Machine-learning estimates, not calculations

Task: estimate the ML-predicted r²SCAN+rVV10 result for IrO2(100) on top of GaP(110) (remark: this method failed a lab check: work of separation).
Answer: interfacial work of separation 2.01 J/m^2